Estimates from a network trained on simulations for real and hypothetical materials (not first-principles results)

[ML-HSE06] Cs4K2Mg6Zn3F24 (11-2) surface (C2/m, monoclinic), from the bulk band edges: ionization potential = 8.88 eV
[ML-r2SCAN+U] Mn2MoS6 (11-1) surface (C2/c, monoclinic), from the bulk band edges: ionization potential = 5.80 eV
[ML-HSE06] SrAsO3Cl (100) surface (Pnma, orthorhombic), from the bulk band edges: ionization potential = 8.15 eV
[ML-r2SCAN] LaAgOTe (201) surface (P4/nmm, tetragonal), from the bulk band edges: ionization potential = 4.33 eV
[ML-r2SCAN] SrMgGe2O6 (010) surface (C2/c, monoclinic), from the bulk band edges: ionization potential = 7.25 eV
[ML-HSE06] InV2O6 (110) surface (P-1, triclinic), from the bulk band edges: ionization potential = 6.84 eV
[ML-r2SCAN] Sr4SnN4 (P21/c), (110) surface, from the bulk band edges: ionization potential = 2.75 eV
[ML-r2SCAN] Na2PO2N (010) surface (Cmc2_1, orthorhombic), from the bulk band edges: ionization potential = 4.07 eV
[ML-HSE06] Ba2HfPtO6 (111) surface (Fm-3m, cubic), from the bulk band edges: ionization potential = 5.04 eV
[ML-r2SCAN+rVV10] AgMg2InSe4 (010) surface (Cm, monoclinic), from the bulk band edges: ionization potential = 5.33 eV
[ML-r2SCAN] Gd2Hf2O7 (Pmm2), (100) surface, from the bulk band edges: ionization potential = 5.72 eV
[ML-HSE06] C24H44N2O4 (11-1) surface (P1, triclinic), from the bulk band edges: ionization potential = 5.99 eV
[ML-r2SCAN+rVV10] PH4AlF4 (02-21) surface (R3, rhombohedral), from the bulk band edges: ionization potential = 8.55 eV
[ML-HSE06] Mn2GeO5 (110) surface (Pnnm, orthorhombic), from the bulk band edges: ionization potential = 8.14 eV
[ML-r2SCAN+rVV10] C6H8N2O2 (11-1) surface (P-1, triclinic), from the bulk band edges: ionization potential = 5.86 eV
[ML-r2SCAN] MgNbRhZn (111) surface (F-43m, cubic), from the bulk band edges: ionization potential = 3.67 eV